Machine-learning estimates, not calculations

formula; symmetry; case; method; result
wurtzite gallium nitride; P6_3mc; complex formed by a substitutional P impurity at the N site and a vanadium interstitial defect; surrogate HSE06 hybrid DFT; association energy for Fermi level in the middle of the gap (energy released on pairing) 0.35 eV
beta-Ga2O3; -; complex of Ga at an interstitial site and O at an interstitial site at nearest-neighbour separation; ML-HSE06; fixed-charge binding energy (q = +1) 3.6 eV
hexagonal La2O3; -; Cl_O-Zr_La pair; surrogate HSE06; binding energy for all-neutral constituents 0.97 eV
rutile GeO₂; -; complex of the vanadium interstitial and a germanium vacancy; ML-HSE06; E_bind (isolated defects minus complex) for V(Ge)⁻ + vanadiumᵢ³⁺ → (V(Ge)-vanadiumᵢ)²⁺ 4.66 eV
α-Al2O3; -; extra Ni atom between lattice sites directly beside an interstitial O atom; ML-HSE06; fixed-charge binding energy (q = -2) 0.71 eV
β-Si3N4; -; complex of Cd substituting for Si and Li substituting for Si; surrogate HSE06; binding energy (positive if they attract) (Fermi level at the valence band's top) 1.68 eV
monoclinic ZrO2; -; Ti on Zr's site next to interstitial C; ML-predicted HSE06; complex binding energy with E_F at mid-gap 0.83 eV
alpha-quartz SiO2; P3221; nearest-neighbor pair of an extra, interstitial Be atom and substitutional P on the Si sublattice; estimated HSE06; binding energy for E_F pinned at mid-gap 0.17 eV
4H-SiC; -; one Mn atom in an interstitial position adjacent to O substituting for C; ML-predicted HSE06; energy released by the reaction O_C(+1) + Mn_i(0) → O_C–Mn_i(+1) 1.79 eV
bixbyite In2O3; -; Sr_In substitutional defect paired with one As atom in place of a host O atom at nearest-neighbour distance; estimated HSE06; binding energy (attraction positive) for As_O(0) + Sr_In(-1) → As_O–Sr_In(-1) 0.08 eV
zinc-blende CdTe; -; As_Te-Y_Cd pair; estimated HSE06; energy gain upon As_Te(-1) + Y_Cd(+1) → As_Te–Y_Cd(0) 0.56 eV
zincite (ZnO); -; first-neighbour pair formed by interstitial Zn and the Zn_i defect; ML-HSE06; reaction energy gain for Zn_i(+2) + Zn_i(+2) + 2 e⁻ → Zn_i–Zn_i(+2) -0.53 eV
silicon; -; nearest-neighbor pair of interstitial Ni and interstitial Fe; ML-estimated HSE06; binding energy (positive if they attract) (Fermi level at the valence band's top) 0.18 eV
CuAu-I ordered InGaAs2; P-4m2; B_In-H_i pair, an ordered alloy; ML-predicted HSE06; neutral complex dissociation energy 0.58 eV
C; Fd-3m; Zn on C's site next to interstitial Cr; surrogate HSE06; binding energy (attraction positive) for Zn_C(-1) + Cr_i(+1) → Zn_C–Cr_i(0) 4.62 eV
alpha-Ge; -; complex of Al on the Ge site and Hf at a Ge site; ML-HSE06; energy gain upon Al_Ge(-1) + Hf_Ge(0) → Al_Ge–Hf_Ge(-1) -0.15 eV